Machine-learning estimates, not calculations

According to ML-predicted DFT-r2SCAN, Ru migration by the interstitial mechanism in SiC (P63mc) (4H, charge +4) has a migration barrier of 3.04 eV.